Surrogate-model predictions

{"formula": "δ-Ni2Si (101) covered by bcc Mo (110)", "xc": "ML-estimated r2SCAN+rVV10", "work per unit area to separate the interface into two free surfaces [J/m²]": 4.6}
{"formula": "Pm-3m HoMg(100) on P63/m Si3N4(10-10)", "xc": "ML-estimated r2SCAN+rVV10", "remark": "this method failed a lab check: work of separation", "work per unit area to separate the interface into two free surfaces [J/m²]": 3.45}
{"formula": "trigonal NiTe2 (0001) covered by monoclinic TaS3 (10-2)", "xc": "ML-estimated r2SCAN+rVV10", "work per unit area to separate the interface into two free surfaces [J/m²]": 0.23}
{"formula": "cubic CuI (110) covered by zircon-type YVO4 (110)", "xc": "ML-estimated r2SCAN+rVV10", "work per unit area to separate the interface into two free surfaces [J/m²]": 0.31}
{"formula": "P63/mmc Ti2GaN(10-10) on Pm-3m HfRu(100)", "xc": "ML-estimated r2SCAN+rVV10", "work per unit area to separate the interface into two free surfaces [J/m²]": 2.87}
{"formula": "R-3m Bi2Se3(0001) on I4/mmm Sr4As2O(101)", "xc": "ML-estimated r2SCAN+rVV10", "work per unit area to separate the interface into two free surfaces [J/m²]": 0.59}
{"formula": "interface between Sr (001) and MnP-type NiGe (210)", "xc": "ML-estimated r2SCAN+rVV10", "remark": "this method has passed no lab check, and failed one on pairs that react", "reversible work per unit area to separate the interface into two free surfaces [J/m²]": 2.05}
{"formula": "cubic CdTe (110) covered by orthorhombic GeSe (001)", "xc": "ML-estimated r2SCAN+rVV10", "work per unit area to separate the interface into two free surfaces [J/m²]": 0.24}
{"formula": "tetragonal ZnGa2Te4 (001) covered by MoSi2-type TaNi2 (001)", "xc": "ML-estimated r2SCAN+rVV10", "remark": "this method failed a lab check: work of separation", "work per unit area to separate the interface into two free surfaces [J/m²]": 2.25}
{"formula": "bcc Li (100) covered by cubic ScAl3 (110)", "xc": "ML-estimated r2SCAN+rVV10", "work per unit area to separate the interface into two free surfaces [J/m²]": 1.65}
{"formula": "trigonal Zr5Te6 (10-11) covered by tetragonal SrGa4 (112)", "xc": "ML-estimated r2SCAN+rVV10", "work per unit area to separate the interface into two free surfaces [J/m²]": 0.76}
{"formula": "cubic KBr (100) covered by β-Mn-type Mo3Al2C (100)", "xc": "ML-estimated r2SCAN+rVV10", "remark": "this method failed a lab check: work of separation", "work per unit area to separate the interface into two free surfaces [J/m²]": 0.72}
{"formula": "L21 Co2FeAl (111) covered by tetragonal Ta2Se (001)", "xc": "ML-estimated r2SCAN+rVV10", "work per unit area to separate the interface into two free surfaces [J/m²]": 1.76}
{"formula": "cubic C (100) covered by tetragonal Cu2WS4 (001)", "xc": "ML-estimated r2SCAN+rVV10", "work per unit area to separate the interface into two free surfaces [J/m²]": 2.28}
{"formula": "ferroelectric orthorhombic ZrO2 (110) covered by orthorhombic Ir2Si (010)", "xc": "ML-estimated r2SCAN+rVV10", "remark": "this method failed a lab check: work of separation", "work per unit area to separate the interface into two free surfaces [J/m²]": 2.13}
{"formula": "Fm-3m NdTe(100) on Fm-3m LuN(100)", "xc": "ML-estimated r2SCAN+rVV10", "remark": "this method failed a lab check: work of separation", "work per unit area to separate the interface into two free surfaces [J/m²]": 0.69}
{"formula": "Pm-3m ScRh3(100) on Pm-3m TaIr3(100)", "xc": "ML-estimated r2SCAN+rVV10", "work per unit area to separate the interface into two free surfaces [J/m²]": 7.35}
{"formula": "B2 PrMg (110) covered by hexagonal TaS2 (0001)", "xc": "ML-estimated r2SCAN+rVV10", "work per unit area to separate the interface into two free surfaces [J/m²]": 2.36}
{"formula": "α-ThSiO4 (110) covered by orthorhombic SrSi6N8 (100)", "xc": "ML-estimated r2SCAN+rVV10", "work per unit area to separate the interface into two free surfaces [J/m²]": 1.82}
{"formula": "Pnnm CrB4(101) on Fm-3m Pt(100)", "xc": "ML-estimated r2SCAN+rVV10", "work per unit area to separate the interface into two free surfaces [J/m²]": 4.43}
{"formula": "cubic HfN (100) covered by tetragonal W5Si3 (100)", "xc": "ML-estimated r2SCAN+rVV10", "work per unit area to separate the interface into two free surfaces [J/m²]": 2.03}
{"formula": "Ni(001) on TiO2(101) (rutile structure)", "xc": "ML-estimated r2SCAN+rVV10", "remark": "this method failed a lab check: a work of adhesion's change between two substrates", "reversible work per unit area to separate the interface into two free surfaces [J/m²]": 1.72}
{"formula": "Pbcn Rh2O3(100) on P-3m1 MgO2H2(0001)", "xc": "ML-estimated r2SCAN+rVV10", "work per unit area to separate the interface into two free surfaces [J/m²]": 0.9}
{"formula": "orthorhombic ScAlO3 (110) covered by rhombohedral NiTiO3 (0001)", "xc": "ML-estimated r2SCAN+rVV10", "work per unit area to separate the interface into two free surfaces [J/m²]": 2.26}